1L WSe$_{2}$/NiSi$_{2}$ (111) | ML-r²SCAN+rVV10 | unrelaxed work of separation 0.36 J/m²
monolayer MoSSe (Se side down) on PdBi2 | ML-r²SCAN+rVV10 | unrelaxed work of separation 0.35 J/m²
1L InSe/Rh (111) | ML-r²SCAN+rVV10 | unrelaxed work of separation 1.19 J/m²
1L SnSe/IrO$_{2}$ (110) | ML-r²SCAN+rVV10 | unrelaxed work of separation 2.49 J/m²
1L GaTe/Tl (10-10) | ML-r²SCAN+rVV10 | unrelaxed work of separation 0.34 J/m²
1L ZrSe$_{3}$/NbC (100) | ML-r²SCAN+rVV10 | unrelaxed work of separation 1.17 J/m²
1L ZrS$_{2}$/Au (111) | ML-r²SCAN+rVV10 | unrelaxed work of separation 0.62 J/m²
monolayer SnSe2 on RuO2(110) | ML-r²SCAN+rVV10 | unrelaxed work of separation 0.38 J/m²